Estimated by a model fitted to DFT

estimated r2SCAN+rVV10 run on cubic YPt3(100) with a cubic HfN(100) overlayer finished: separation work = 3.81 J m⁻²
estimated r2SCAN+rVV10 run on tetragonal HfO2(100) with a half-Heusler NbFeSb(110) overlayer finished: separation work = 1.56 J m⁻²
estimated r2SCAN+rVV10 run on cubic CdS(110) with a tetragonal LaCuOS(102) overlayer finished: separation work = 0.82 J m⁻²
estimated r2SCAN+rVV10 run on hexagonal CuScO2(10-10) with an orthorhombic NiSi(111) overlayer (remark: this method failed a lab check: work of separation) finished: separation work = 1.44 J m⁻²
estimated r2SCAN+rVV10 run on hexagonal Ho(0001) with a cubic NiMnSb(111) overlayer finished: separation work = 2.85 J m⁻²
estimated r2SCAN+rVV10 run on tetragonal MgF2(100) with a hexagonal WC(10-10) overlayer (remark: this method failed a lab check: work of separation) finished: separation work = 0.48 J m⁻²
estimated r2SCAN+rVV10 run on hexagonal MoC(10-10) with a rhombohedral HgIn(11-20) overlayer finished: separation work = 1.71 J m⁻²
estimated r2SCAN+rVV10 run on rhombohedral CdCN2(01-12) with a monoclinic BiO2(100) overlayer finished: separation work = 0.46 J m⁻²
estimated r2SCAN+rVV10 run on monoclinic NbSe3(10-1) with a tetragonal FePt(101) overlayer finished: separation work = 1 J m⁻²
estimated r2SCAN+rVV10 run on loellingite FeAs2(010) with a trigonal Ti3O(0001) overlayer (remark: this method failed a lab check: work of separation) finished: separation work = 4.14 J m⁻²
estimated r2SCAN+rVV10 run on cubic Nb3Sn(100) with a hexagonal Ti5Si3(10-10) overlayer finished: separation work = 3.9 J m⁻²
estimated r2SCAN+rVV10 run on rhombohedral KLaO2(10-14) with a tetragonal SrMoO4(112) overlayer finished: separation work = 0.77 J m⁻²
estimated r2SCAN+rVV10 run on cubic BAs(110) with a half-Heusler NbFeSb(110) overlayer finished: separation work = 2.01 J m⁻²
estimated r2SCAN+rVV10 run on rhombohedral NaHF2(01-12) with an α-Ge3N4(10-10) overlayer finished: separation work = 0.97 J m⁻²
estimated r2SCAN+rVV10 run on 1T-PdTe2(0001) with an orthorhombic IrSi(011) overlayer finished: separation work = 1.3 J m⁻²
estimated r2SCAN+rVV10 run on P42/n Nb3Si(100) on R-3c Fe2O3(01-12) (remark: this method failed a lab check: work of separation) finished: separation work = 2.62 J m⁻²
estimated r2SCAN+rVV10 run on orthorhombic V2MoO8(010) with a hexagonal PdTe(10-11) overlayer (remark: this method failed a lab check: work of separation) finished: separation work = 0.66 J m⁻²
estimated r2SCAN+rVV10 run on L12 VIr3(110) with a tetragonal NbP(103) overlayer finished: separation work = 4.11 J m⁻²
estimated r2SCAN+rVV10 run on orthorhombic LaInO3(001) with a rhombohedral Ni3S2(01-12) overlayer (remark: this method failed a lab check: work of separation) finished: separation work = 1.29 J m⁻²
estimated r2SCAN+rVV10 run on Ccce AuSn4(110) on I4/mcm V5Si3(100) finished: separation work = 3.1 J m⁻²
estimated r2SCAN+rVV10 run on hexagonal Tc(10-10) with a trigonal ZrTe2(0001) overlayer finished: separation work = 1.61 J m⁻²
estimated r2SCAN+rVV10 run on chalcopyrite MgGeP2(001) with an orthorhombic Mg2SiO4(101) overlayer finished: separation work = 1.39 J m⁻²
estimated r2SCAN+rVV10 run on Fm-3m Cu(110) on Pcca BiGaO3(001) (remark: this method failed a lab check: work of separation) finished: separation work = 1.14 J m⁻²
estimated r2SCAN+rVV10 run on bcc V(111) with a 413 MAX phase AlTi4N3(0001) overlayer finished: separation work = 4.11 J m⁻²
estimated r2SCAN+rVV10 run on pyrochlore Bi2Ru2O7(111) with a CsCl-type HoHg(100) overlayer finished: separation work = 4.99 J m⁻²
estimated r2SCAN+rVV10 run on interface between Ni(001) and ThO2(110) (fluorite structure) (remark: this method failed a lab check: a work of adhesion's change between two substrates) finished: ideal work of separation (W_sep) = 1.46 J m⁻²
estimated r2SCAN+rVV10 run on rhombohedral CaUO4(01-12) with a hexagonal C(0001) overlayer (remark: this method failed a lab check: work of separation) finished: separation work = 0.25 J m⁻²
estimated r2SCAN+rVV10 run on β-PbF2(111) with a TiSi2-type RuAl2(001) overlayer finished: separation work = 0.93 J m⁻²
estimated r2SCAN+rVV10 run on monoclinic Nb6C5(021) with a TiSi2(001) [Cmcm] overlayer finished: separation work = 2.87 J m⁻²
estimated r2SCAN+rVV10 run on cubic C(100) with a cubic CaTe(100) overlayer finished: separation work = 1.16 J m⁻²
estimated r2SCAN+rVV10 run on WC-type MoP(10-10) with a hexagonal Zr5Si3(10-10) overlayer finished: separation work = 3.93 J m⁻²
estimated r2SCAN+rVV10 run on cubic Ca(111) with a cubic HfC(100) overlayer finished: separation work = 1.73 J m⁻²